Neural-network predictions for materials that may not exist (not first-principles results)

crystal & symmetry & functional & vibrational zero-point energy [meV/atom] \\
\hline
rhombohedral Ca$_{2}$La$_{2}$NiTe$_{2}$O$_{12}$ & R$\bar{3}$, #148 & ML-r2SCAN+U & 64 \\
In2Te3AsBr3O10 & P2_1/c & ML-r2SCAN+rVV10 & 57 \\
tetragonal Li$_{2}$InBSe$_{4}$ & I$\bar{4}$, #82 & ML-r2SCAN & 44 \\
tetragonal LaIn(SbO$_{4}$)$_{2}$ & I$\bar{4}$m2, #119 & ML-r2SCAN & 63 \\
K2NaAsO4 & Cmc21 & ML-r2SCAN & 56 \\
triclinic Mg$_{3}$ZrZn$_{4}$Sn$_{3}$P$_{4}$N$_{6}$ & P$\bar{1}$, #2 & ML-r2SCAN & 54 \\
monoclinic Mn(TeO$_{4}$)$_{2}$ & C2/m, #12 & ML-r2SCAN+rVV10 & 76 \\
monoclinic Ag$_{2}$CdSiTe$_{3}$S & Cm, #8 & ML-r2SCAN+rVV10 & 27 \\